Properties predicted by machine learning for possibly hypothetical materials.

compound, symmetry, theory, √⟨v_F²⟩ [×10⁵ m/s]
Ca4Pd4Sn3, #156, ML-DFT (r2SCAN), 4.4
TaRh4La, F-43m, ML-DFT (r2SCAN), 3.6
Y3Sn3Al, #12, ML-DFT (r2SCAN), 3.2
V3Co8Sc, #156, ML-DFT (r2SCAN), 1.7
HfY2Au2, #127, ML-DFT (r2SCAN), 2.5
ordered Hf0.5Ti0.5Sb0.5P0.5, #164, ML-DFT (r2SCAN), 3.8
Al2MnPd5, #55, ML-DFT (r2SCAN), 5.1
MgPtP, P4/nmm, ML-DFT (r2SCAN), 5.3
Li2RuSi3, #164, ML-DFT (r2SCAN), 5.8
ErTi3Bi2, #2, ML-DFT (r2SCAN), 2.0
Ca6IrP, #162, ML-r²SCAN+rVV10, 3.6
Sr3YTi2O9, P-3m1, ML-DFT (r2SCAN), 1.8
Y8Ti3Ge3P9O, #1, ML-DFT (r2SCAN), 3.3
BaSrPd3P3, Immm, ML-DFT (r2SCAN), 5.1
La11Hf3Te4Rh3, Pm, ML-DFT (r2SCAN), 1.9
Hf4Ta9Co2Si2C6, #6, ML-DFT (r2SCAN), 2.4